Machine-learning estimates, not calculations

## Pt3Sn(111) on RuO2(101)
estimated r2SCAN+rVV10 results
remark: this method has passed no lab check, and failed one on pairs that react
work of separation: 1.73 J/m2

## P42/n Hf3Ge(110) on R-3c Ga2O3(01-12)
estimated r2SCAN+rVV10 results
remark: this method failed a lab check: work of separation
work of separation: 3.98 J/m2

## ZrRh3(100) [Pm-3m] on W(110) [Im-3m]
estimated r2SCAN+rVV10 results
work of separation: 5.57 J/m2

## Pa(110) [I4/mmm] on CuMnAs(100) [P4/nmm]
estimated r2SCAN+rVV10 results
work of separation: 3.05 J/m2